Machine-learning estimates, not calculations

| compound | method | remark | work of separation [J/m²] |
|---|---|---|---|
| RuAl2(001)/TlBiTe2(0001) interface | estimated r2SCAN+rVV10 | - | 0.86 |
| Os(0001) coating on CoSi(001) (FeSi type) | estimated r2SCAN+rVV10 | this method has passed no lab check, and failed one on pairs that react | 4.27 |
| cubic La(100)/TiGe2(001) interface | estimated r2SCAN+rVV10 | - | 2.55 |
| Pd(001) coating on TaN(10−11) (ε-TaN structure) | estimated r2SCAN+rVV10 | this method has passed no lab check, and failed one on pairs that react | 3.63 |